1. Cr$_{15}$Ta$_{16}$TeO$_{88}$ [R3m, #160], O vacancy defect, in the growth that favours it most: ML-r2SCAN with HSE06 band edges (remark: further charges may be stable) energy of defect formation with the Fermi level at the gap centre 0.42 eV
2. CaMoTeO6 [P21212], Mo vacancy, in the growth that favours it most: ML-r2SCAN+rVV10 with HSE06 band edges (remark: further charges may be stable) energy of defect formation with the Fermi level at the gap centre 4.61 eV